Approximate values: calculated results with some random noise added.

The approximate DFT-r2SCAN data give the segregation energy at the most favorable site for the W impurity in Cu at T = 400 K as about -0.58 eV.
The approximate DFT-HSE06 prediction for the bulk-to-interface segregation energy ΔE_seg (In0.25Ga0.75As bulk reference) of Ga- or In-site Si at the In0.25Ga0.75As-on-GaAs(001) interface (1.56×10¹⁴ per cm²) is 0.0 eV.
With the approximate DFT-r2SCAN functional, the transition level ε(0/1-) measured from the VBM for the beryllium–beryllium complex (Be(Si)–Be(Si)) in 4H-SiC (remark: Be_Si–Be_Si(0) may not be converged; Be_Si–Be_Si can rearrange into a lower defect) works out to 0.01 eV.
We report the approximate r²SCAN+rVV10 with HSE06 band edges VBO (LiO − SrMg2N2) for a hexagonal LiO (0001)/trigonal SrMg2N2 (0001) heterostructure as -1.3 eV.
Modelling Al- or Ga-site B at the Al0.25Ga0.75N-on-GaN(0001) interface (2.85×10¹⁴ per cm²) with approximate DFT-r2SCAN, one finds that the ΔE vs. main interface site (Ga site, 3rd atomic layer of GaN) is 0.1 eV.
Question: For Re migration by the vacancy mechanism in W (Im-3m, bcc, on W's site, paired with a vacancy of W) (remark: The final single points moved r2SCAN's barrier by +0.27 eV, so it depends on the k-points, or on which electronic state a run finds), what is the vacancy–solute binding energy (positive values indicate attraction) in approximate DFT-r2SCAN? Answer: 0.1 eV.
Method: approximate PBE0; property: Eb (> 0 is attractive) for La(Hf)^{0} + Mg(Hf)^{1+} → (La(Hf)–Mg(Hf))^{1+}; structure: the magnesium–lanthanum complex (Mg(Hf)–La(Hf)) in o-HfO2 (No. 29) (remark: the host may rearrange around La_Hf–Mg_Hf(+1); the host may rearrange around Mg_Hf(+1)); value: about 0.63 eV.
The bulk-to-interface segregation energy ΔE_seg (In0.5Al0.5P bulk reference) for Cd in place of Al, Ga or In at the interface of In0.5Al0.5P on In0.5Ga0.5P(001) (1.55×10¹⁴ per cm²), according to approximate DFT-HSE06, is -0.10 eV.
For Cr(i) migration in θ-Al2O3 (net charge 0, unpaired electrons: 4), the approximate DFT-HSE06 migration energy barrier along the [0 1 0] direction is about 0.41 eV.
For the site-energy difference ΔE (In0.5Al0.5As interior − InP interior) of As- or P-site C at the In0.5Al0.5As-on-InP(001) interface (1.43×10¹⁴ per cm²), approximate DFT-r2SCAN yields about -0.48 eV.
Within the approximate DFT-HSE06 approximation, the Eb (> 0 is attractive) for neutral pair from neutral constituents for the vacancy–zinc complex (V(O)–Zn(Ga)) in monoclinic Ga2O3 takes the value 1.51 eV.
This section concerns the strontium–calcium complex (Sr(La)–Ca(La)) in rhombohedral LaAlO3 (No. 167), whose E_rel (lowest found at r = 5.37 Å, q = -2, zero at the nearest pair) in approximate DFT-r2SCAN is -0.2 eV.
